Every entry in this file is a machine-learned estimate of what the listed functional would return, not a calculated or measured result. Some random noise has been added.

Surrogate HSE06 | a defect pair in Si (Fd-3m) with a substitutional Sn atom next to Cl substituting for Si | defect-pair binding energy (all species neutral, positive for attraction) | 0.7 eV
Surrogate HSE06 predicts the neutral binding energy (referenced to the two isolated neutral defects, positive if pairing is favoured) for the nearest-neighbour configuration of Cr at a site normally held by Si and an extra Cu atom between lattice sites in Si to be 3.01 eV.
The surrogate HSE06 value of the incremental interstitial binding energy for the complex formed when the Hf interstitial joins the dopant-decorated vacancy BiV in Ge (Fd-3m) (remark: all defects neutral) is about 2.5 eV.
Surrogate HSE06 neutral binding energy (referenced to the two isolated neutral defects, positive if pairing is favoured) for the first-neighbour pair formed by interstitial H and Sb on the Si sublattice in SiGe, ordered as zinc blende (the real alloy is random): 0.1 eV.
The surrogate HSE06 value of the binding energy (energy released when two neutral defects form a neutral pair) for C substituting for Ge next to the S interstitial in SiGe, ordered as zinc blende (the real alloy is random) is about 1.4 eV.
In the case of SiGe with Sr occupying one Si site sitting right next to a single Y atom replacing Ge, the binding energy (cost of moving the two defects far apart, all species neutral) from surrogate HSE06 is 2.8 eV.
For one C atom in an interstitial position in the first coordination shell of Cr occupying one Si site in silicon, the pairing energy (isolated neutral defects minus neutral pair, positive if bound) expected from surrogate HSE06 is 2.87 eV.
With exchange and correlation described by surrogate HSE06, the interstitial binding energy (relative to the existing neutral cluster and a distant neutral interstitial, positive if bound) for a vacancy whose nearest neighbours include three Bi in Ge (Fd-3m) after capturing the Au interstitial is 1.8 eV.
Estimated defect-pair binding energy (all species neutral, positive for attraction) for the Mg-on-Si substitution immediately neighbouring one Ni atom in place of a host Si atom in silicon (surrogate HSE06): about 1.2 eV.
Surrogate HSE06 capture energy (drop in energy on adding one neutral interstitial to the neutral cluster) for one W atom in an interstitial position trapped by a cluster of three Be substituted next to a vacancy in Si (Fd-3m): about 1.9 eV.
Note that the surrogate HSE06 defect-pair binding energy for substitutional Fe and substitutional Br on the Ge site on neighbouring sites in Ge (remark: all defects neutral) is about 1.51 eV.
Result for interstitial Mn trapped by the vacancy-dopant cluster SnV in Ge, surrogate HSE06 level, interstitial detachment energy (cost of moving the added interstitial far from the cluster, all species neutral): 3.1 eV.
The predicted binding energy (cost of moving the two defects far apart, all species neutral) for substitutional As on the Si site adjacent to Sn on a host lattice site in Si, using surrogate HSE06, is 0.7 eV.
In surrogate HSE06, the neutral-state binding energy associated with the 1NN complex of Na at a site normally held by Si with substitutional Ni on the Si site in silicon is 1.90 eV.
Method: surrogate HSE06; property: association energy (energy released on pairing, with all species neutral); structure: an empty Ge lattice site with S at a site normally held by Si as its nearest neighbour in SiGe (F-43m); value: 2.64 eV.
